Estimated by a model fitted to DFT

ML-predicted r2SCAN+rVV10 predicts that Fm-3m Al(111) on P63/mcm Nb5N6(10-10) has a work of separation per unit area of 2.93 J m-2. ML-predicted r2SCAN+rVV10 gives NbGa₃(001) on top of monoclinic BiVO₄(010) (remark: this method failed a lab check: work of separation) a work of separation per unit area of 1.38 J m-2. ML-predicted r2SCAN+rVV10 predicts that Fm-3m CaF2(110) on P-4m2 AlGaAs2(100) [zincblende (110)] has a work of separation per unit area of 1.2 J m-2. ML-predicted r2SCAN+rVV10 gives Zr₅Al₃C(0001) on top of MgI₂(0001) (remark: this method failed a lab check: work of separation) a work of separation per unit area of 0.47 J m-2. ML-predicted r2SCAN+rVV10 predicts that YRh₂(111) on top of MoSe₂(0001) (remark: this method failed a lab check: work of separation) has a work of separation per unit area of 1.56 J m-2. ML-predicted r2SCAN+rVV10 predicts that Si₂N₂O(110) on top of Cs₂P₃(001) has a work of separation per unit area of 0.74 J m-2. ML-predicted r2SCAN+rVV10 gives TaSe₃(101̄) on top of LiI(110) (remark: this method failed a lab check: work of separation) a work of separation per unit area of 0.2 J m-2. ML-predicted r2SCAN+rVV10 predicts that NbPd₃(112) on top of BaMg₂Sb₂(0001) (remark: this method failed a lab check: work of separation) has a work of separation per unit area of 1.89 J m-2.